Inset: Na2Se0.8S0.2; ML-estimated total thermal conductivity = 5.4 W m⁻¹ K⁻¹.

Inset: Al2Si2O7; ML-estimated total thermal conductivity = 11 W m⁻¹ K⁻¹.

Inset: LuSn; ML-estimated total thermal conductivity = 16 W m⁻¹ K⁻¹.

Inset: CuCr0.1Sn1.9O4; ML-estimated total thermal conductivity = 5.4 W m⁻¹ K⁻¹.